Rough figures, taken from calculations and perturbed at random.

The approximate HSE06 (Ansatz, on a learned potential's structure, coarse mesh) data give the E_seg per defect for a Σ5(210) GB (form II) in Cu with C_i in void 2 and O_Cu at the large-volume site as -0.81 eV.
The short answer is that the approximate HSE06 (Ansatz, on a learned potential's structure, mesh ang: 32) E_seg per defect for a Σ = 5 (210) copper grain boundary with sulfur segregated to both interstitial void 1 and the spacious substitutional site is about -1.03 eV.
The short answer is that the approximate r²SCAN (VASP, on a learned potential's structure, cutoff ev: 450, mesh ang: 32, semicore: True) E_seg per defect for a Σ9(221) grain boundary in Rh with H in hole 1 and S in hole 3 and H for its roomy atom and P for its tight atom is about -1.0 eV.
In the approximate DFT-r2SCAN description of a (11-24) grain boundary in Ru with C in hole 3, the E_seg per defect is -0.06 eV.
When a Σ3(111) tungsten grain boundary in its second configuration, with the compressed atomic site left vacant is treated with approximate HSE06 (Ansatz, on a learned potential's structure, coarse mesh), the E_seg per defect is -4.73 eV.
